Machine-learning estimates, not calculations

Fm-3m HgF2(110) on Pmmm KAuO2(010) by surrogate r2SCAN+rVV10 -> work of separation 0.7 J/m^2
Mn5Si3-type Y5Si3(0001) covered by hexagonal Ru(0001) by surrogate r2SCAN+rVV10 -> work of separation 3.9 J/m^2
cubic LaNi2(110) covered by cubic LaB6(111) by surrogate r2SCAN+rVV10 -> work of separation 2.4 J/m^2
tetragonal ZrAl3(101) covered by hexagonal Ti2InN(0001) by surrogate r2SCAN+rVV10 -> work of separation 3.8 J/m^2
P42/mnm MgH2(101) on R-3m Ba2PCl(0001) by surrogate r2SCAN+rVV10 -> work of separation 0.4 J/m^2
orthorhombic ZnSiN2(010) covered by cubic Cu3NbS4(110) by surrogate r2SCAN+rVV10 -> work of separation 0.9 J/m^2
P6/mmm LaGa2(10-12) on I4/mmm K2MgH4(001) by surrogate r2SCAN+rVV10 (remark: this method failed a lab check: work of separation) -> work of separation 0.6 J/m^2
Fm-3m NbC(100) on Fm-3m TiC(100) by surrogate r2SCAN+rVV10 -> work of separation 4 J/m^2
tetragonal WSi2(001) covered by body-centered tetragonal Pa(110) by surrogate r2SCAN+rVV10 -> work of separation 3.8 J/m^2
Pm-3m Ti3AlN(110) on Pnnm PtGe2(110) by surrogate r2SCAN+rVV10 -> work of separation 4.3 J/m^2
P-6m2 LiPd(10-11) on R-3m PtCoO2(0001) by surrogate r2SCAN+rVV10 -> work of separation 4.3 J/m^2
orthorhombic NiGe(011) covered by CsCl-type TiTc(110) by surrogate r2SCAN+rVV10 -> work of separation 3.3 J/m^2
NaCl-type PaAs(100) covered by hexagonal Ti(10-10) by surrogate r2SCAN+rVV10 -> work of separation 3.1 J/m^2
cubic NbRuSb(110) covered by hexagonal Be(0001) by surrogate r2SCAN+rVV10 (remark: this method failed a lab check: work of separation) -> work of separation 2.9 J/m^2
P63/mmc NiAs(10-10) on C2/m CuAl(11-2) by surrogate r2SCAN+rVV10 -> work of separation 2 J/m^2
D8m W5Si3(100) covered by hexagonal Hf(10-10) by surrogate r2SCAN+rVV10 -> work of separation 3.6 J/m^2
hexagonal Sr(10-11) covered by hexagonal WB2(0001) by surrogate r2SCAN+rVV10 -> work of separation 2.4 J/m^2
film of CuPd(110) on Ti-terminated orthorhombic perovskite-structured CaTiO3(010) by surrogate r2SCAN+rVV10 (remark: this method failed a lab check: a work of adhesion's change between two substrates) -> work of separation 1.3 J/m^2
β-BaCu4S3(021) covered by monoclinic TaSb2(001) by surrogate r2SCAN+rVV10 (remark: this method failed a lab check: work of separation) -> work of separation 1.9 J/m^2
hexagonal NbN(10-10) covered by face-centered cubic Pb(100) by surrogate r2SCAN+rVV10 -> work of separation 1 J/m^2
chalcopyrite AgAlTe2(101) covered by orthorhombic CsCuO(110) by surrogate r2SCAN+rVV10 -> work of separation 0.4 J/m^2
hexagonal Hf(10-11) covered by orthorhombic Ag3Sn(001) by surrogate r2SCAN+rVV10 -> work of separation 3 J/m^2